Formula; Theory; Remark; Result
CdS1−xSex (x = 0.5625)–InxAl1−xP (x = 0.25) heterointerface, pseudomorphic on InP(001); ML-HSE06+SOC; this method failed a lab check; Ec(In0.25Al0.75P) - Ec(CdS0.4375Se0.5625) 0.58 eV
AlxGa1−xAs (x = 0.125)–Al0.9375Ga0.0625As0.9375Sb0.0625 heterointerface, pseudomorphic on GaAs(001); ML-HSE06+SOC; this method failed a lab check; Ec(Al0.9375Ga0.0625As0.9375Sb0.0625) - Ec(Al0.125Ga0.875As) 0.02 eV
AlxGa1−xAs (x = 0.1875)–germanium heterointerface, pseudomorphic on Si0.65625Ge0.34375(001); ML-HSE06+SOC; this method failed a lab check; Ec(Ge) - Ec(Al0.1875Ga0.8125As) -0.03 eV
germanium–Al0.75Ga0.25As0.75Sb0.25 heterointerface, pseudomorphic on Ge(110); ML-HSE06+SOC; this method failed a lab check; Ec(Al0.75Ga0.25As0.75Sb0.25) - Ec(Ge) -0.04 eV
Si1−xGex (x = 0.84375)–AlAs1−xSbx (x = 0.0625) heterointerface, pseudomorphic on ZnSe(001); ML-HSE06+SOC; this method failed a lab check; Ec(AlAs0.9375Sb0.0625) - Ec(Si0.15625Ge0.84375) -0.09 eV
GaSb/In0.3125Al0.6875As0.875P0.125 on InP(001); ML-HSE06+SOC; this method failed a lab check; Ec(In0.3125Al0.6875As0.875P0.125) - Ec(GaSb) -0.10 eV
Ge0.875Sn0.125/Si0.71875Ge0.28125 on Si(001); ML-HSE06+SOC; this method failed a lab check; Ec(Si0.71875Ge0.28125) - Ec(Ge0.875Sn0.125) -0.16 eV
GaAs0.4375Sb0.5625/Al0.5625Ga0.4375As on GaSb(001); ML-HSE06+SOC; this method failed a lab check; Ec(Al0.5625Ga0.4375As) - Ec(GaAs0.4375Sb0.5625) 0.23 eV
In0.5Al0.1875Ga0.3125As–InxGa1−xAs (x = 0.875) heterointerface, pseudomorphic on Al0.5625Ga0.4375Sb(001); ML-HSE06+SOC; this method failed a lab check; Ec(In0.875Ga0.125As) - Ec(In0.5Al0.1875Ga0.3125As) -0.26 eV
Al0.0625Ga0.9375As0.125Sb0.875–gallium arsenide heterointerface, pseudomorphic on InAs(001); ML-HSE06+SOC; this method failed a lab check; Ec(GaAs) - Ec(Al0.0625Ga0.9375As0.125Sb0.875) -0.58 eV
In0.875Ga0.125As/In0.75Ga0.25P on InP(001); ML-HSE06+SOC; this method failed a lab check; Ec(In0.75Ga0.25P) - Ec(In0.875Ga0.125As) 0.51 eV
InxGa1−xAs (x = 0.8125)–In0.6875Al0.125Ga0.1875As0.1875Sb0.8125 heterointerface, pseudomorphic on GaAs(001); ML-HSE06+SOC; this method failed a lab check; Ec(In0.6875Al0.125Ga0.1875As0.1875Sb0.8125) - Ec(In0.8125Ga0.1875As) 0.38 eV
In0.125Al0.3125Ga0.5625As–Zn0.3125Cd0.25Mg0.4375Se heterointerface, pseudomorphic on In0.5625Al0.4375As(001); ML-HSE06+SOC; this method failed a lab check; Ec(Zn0.3125Cd0.25Mg0.4375Se) - Ec(In0.125Al0.3125Ga0.5625As) 0.11 eV
Al0.3125Ga0.6875P/In0.125Ga0.875P on InP(001); ML-HSE06+SOC; this method failed a lab check; Ec(In0.125Ga0.875P) - Ec(Al0.3125Ga0.6875P) 0.07 eV
InxGa1−xAs (x = 0.875)–InxAl1−xAs (x = 0.25) heterointerface, pseudomorphic on InP(001); ML-HSE06+SOC; this method failed a lab check; Ec(In0.25Al0.75As) - Ec(In0.875Ga0.125As) 0.98 eV
InxGa1−xAs (x = 0.5)–InxAl1−xAs (x = 0.125) heterointerface, pseudomorphic on Ge(110); ML-HSE06+SOC; this method failed a lab check; Ec(In0.125Al0.875As) - Ec(In0.5Ga0.5As) 0.38 eV
ZnxCd1−xSe (x = 0.0625)–InxAl1−xAs (x = 0.625) heterointerface, pseudomorphic on InAs(001); ML-HSE06+SOC; this method failed a lab check; Ec(In0.625Al0.375As) - Ec(Zn0.0625Cd0.9375Se) 0.21 eV
In0.6875Al0.25Ga0.0625P/Zn0.0625Mg0.9375S on GaAs(110); ML-HSE06+SOC; this method failed a lab check; Ec(Zn0.0625Mg0.9375S) - Ec(In0.6875Al0.25Ga0.0625P) 0.32 eV
In0.6875Ga0.3125As0.5P0.5/In0.375Al0.5Ga0.125As0.5Sb0.5 on InP(001); ML-HSE06+SOC; this method failed a lab check; Ec(In0.375Al0.5Ga0.125As0.5Sb0.5) - Ec(In0.6875Ga0.3125As0.5P0.5) 0.68 eV
InAs1−xPx (x = 0.0625)–Hg0.5Zn0.0625Mg0.4375Se heterointerface, pseudomorphic on GaSb(001); ML-HSE06+SOC; this method failed a lab check; Ec(Hg0.5Zn0.0625Mg0.4375Se) - Ec(InAs0.9375P0.0625) 0.22 eV
CdxMg1−xSe (x = 0.25)–Cd0.5Mg0.5S0.3125Se0.3125Te0.375 heterointerface, pseudomorphic on Hg0.25Mg0.75Se(001); ML-HSE06+SOC; this method failed a lab check; Ec(Cd0.5Mg0.5S0.3125Se0.3125Te0.375) - Ec(Cd0.25Mg0.75Se) -0.17 eV
ZnSe/Hg0.25Zn0.375Mg0.375S on GaAs(001); ML-HSE06+SOC; this method failed a lab check; Ec(Hg0.25Zn0.375Mg0.375S) - Ec(ZnSe) -0.43 eV
ZnS1−xTex (x = 0.625)–InxAl1−xP (x = 0.125) heterointerface, pseudomorphic on InP(001); ML-HSE06+SOC; this method failed a lab check; Ec(In0.125Al0.875P) - Ec(ZnS0.375Te0.625) -0.44 eV
Al0.6875Ga0.3125As0.375P0.625/GaAs0.4375P0.5625 on GaAs(001); ML-HSE06+SOC; this method failed a lab check; Ec(GaAs0.4375P0.5625) - Ec(Al0.6875Ga0.3125As0.375P0.625) 0.28 eV